Estimates for ideal, clean interfaces

Ag(110) grown on YF3(010) by ML-estimated r2SCAN+rVV10 (remark: this method failed a lab check: work of separation) => work of separation 0.42 J m-2
MgAl2O4(110) grown on AlGaAs2(112) [zincblende (110)] by ML-estimated r2SCAN+rVV10 => work of separation 1.37 J m-2
PrBr3(10-10) grown on NaYS2(0001) by ML-estimated r2SCAN+rVV10 => work of separation 0.24 J m-2
SrSn(010) grown on Rh2P(111) by ML-estimated r2SCAN+rVV10 => work of separation 1.59 J m-2
V3Sb(110) grown on Nb(100) by ML-estimated r2SCAN+rVV10 => work of separation 4.9 J m-2
NbIr(110) grown on Ca2Ge(001) by ML-estimated r2SCAN+rVV10 (remark: this method failed a lab check: work of separation) => work of separation 2.34 J m-2
ZrTe3(001) grown on Ta3B2(100) by ML-estimated r2SCAN+rVV10 => work of separation 2.29 J m-2
PdHg(110) grown on Cu3Al(100) by ML-estimated r2SCAN+rVV10 => work of separation 2.57 J m-2
ThCl4(101) grown on TiPtGe(110) by ML-estimated r2SCAN+rVV10 => work of separation 0.91 J m-2
F-43m InSb(111)A on R-3m Sr3P2O8(0001) by ML-estimated r2SCAN+rVV10 => work of separation 0.52 J m-2
Ta(110) in contact with FeB-type TiSi(001) by ML-estimated r2SCAN+rVV10 (remark: this method has passed no lab check, and failed one on pairs that react) => work of separation 3.9 J m-2
Tm2O3(110) grown on Cs2P3(100) by ML-estimated r2SCAN+rVV10 => work of separation 0.67 J m-2
Ni(111) on Ti-ended CaTiO3(010) (orthorhombic perovskite structure) by ML-estimated r2SCAN+rVV10 (remark: this method failed a lab check: a work of adhesion's change between two substrates) => work of separation 1.52 J m-2
Ru5Si3(100) grown on Pd4S(100) by ML-estimated r2SCAN+rVV10 => work of separation 3.91 J m-2
PdSb2(110) grown on Mo(110) by ML-estimated r2SCAN+rVV10 => work of separation 3.39 J m-2
CoSn2(110) grown on Be2C(111) by ML-estimated r2SCAN+rVV10 (remark: this method failed a lab check: work of separation) => work of separation 0.87 J m-2
Im-3m W(110) on Pm-3m LaZn(110) by ML-estimated r2SCAN+rVV10 => work of separation 3.26 J m-2
CeO2(111) grown on Al4C3(0001) by ML-estimated r2SCAN+rVV10 => work of separation 1.07 J m-2
LaH2(110) grown on V3S(110) by ML-estimated r2SCAN+rVV10 => work of separation 1.62 J m-2
Mo(110) in contact with MnP-type NiGe(011) by ML-estimated r2SCAN+rVV10 (remark: this method has passed no lab check, and failed one on pairs that react) => work of separation 3.43 J m-2
ZrIr3(111) grown on YB6(111) by ML-estimated r2SCAN+rVV10 => work of separation 5.12 J m-2
Pt(110) grown on LaAsTe(001) by ML-estimated r2SCAN+rVV10 (remark: this method failed a lab check: work of separation) => work of separation 2.69 J m-2
Ga(010) in contact with ζ-Fe2N-type V2C(111) by ML-estimated r2SCAN+rVV10 (remark: this method has passed no lab check, and failed one on pairs that react) => work of separation 3.06 J m-2
Fe(110) in contact with Al2O3(11−20) (corundum type) by ML-estimated r2SCAN+rVV10 (remark: this method failed a lab check: a work of adhesion's change between two substrates) => work of separation 1.99 J m-2
TiAl(001) grown on PdAs2(111) by ML-estimated r2SCAN+rVV10 => work of separation 3.94 J m-2
Yb(100) grown on PbBrF(001) by ML-estimated r2SCAN+rVV10 (remark: this method failed a lab check: work of separation) => work of separation 0.54 J m-2
YI3(0001) grown on LiBr(100) by ML-estimated r2SCAN+rVV10 => work of separation 0.18 J m-2
PdCoO2(0001) grown on YPt3(100) by ML-estimated r2SCAN+rVV10 => work of separation 4.14 J m-2
Cr3C2(001) grown on MoP(0001) by ML-estimated r2SCAN+rVV10 => work of separation 5.46 J m-2
Pd4Se(001) grown on HoS(100) by ML-estimated r2SCAN+rVV10 => work of separation 2.74 J m-2
V(110) on TaN-ended TaN(10−11) (tungsten carbide structure) by ML-estimated r2SCAN+rVV10 (remark: this method has passed no lab check, and failed one on pairs that react) => work of separation 4.95 J m-2
TmIn3(100) grown on Ti2O(01-11) by ML-estimated r2SCAN+rVV10 => work of separation 2.32 J m-2